Estimates for ideal, clean interfaces

Fm-3m Ag(111) on Pnma SrZnO2(001) | surrogate r2SCAN+rVV10 (remark: this method failed a lab check: work of separation) | work per unit area to separate the interface into two free surfaces: 1.13 J m⁻²
cubic Cu3NbSe4(110) on top of cubic GaP(100) | surrogate r2SCAN+rVV10 | work per unit area to separate the interface into two free surfaces: 0.87 J m⁻²
rhombohedral BiFeO3(11-20) on top of orthorhombic AlTaO4(010) | surrogate r2SCAN+rVV10 | work per unit area to separate the interface into two free surfaces: 1.79 J m⁻²
body-centered tetragonal In(101) on top of hexagonal SrAg5(10-10) | surrogate r2SCAN+rVV10 | work per unit area to separate the interface into two free surfaces: 1.46 J m⁻²
Pnma NiGe(101) on Fd-3m YRh2(110) | surrogate r2SCAN+rVV10 | work per unit area to separate the interface into two free surfaces: 3.57 J m⁻²
β′-NbRu(110) on top of tetragonal Mo5Si3(101) | surrogate r2SCAN+rVV10 | work per unit area to separate the interface into two free surfaces: 4.73 J m⁻²
P4/nmm ZrS(001) on Fd-3m ZnGa2O4(100) | surrogate r2SCAN+rVV10 (remark: this method failed a lab check: work of separation) | work per unit area to separate the interface into two free surfaces: 1.93 J m⁻²
tetragonal TaP(101) on top of tetragonal ZrH2(101) | surrogate r2SCAN+rVV10 | work per unit area to separate the interface into two free surfaces: 2.68 J m⁻²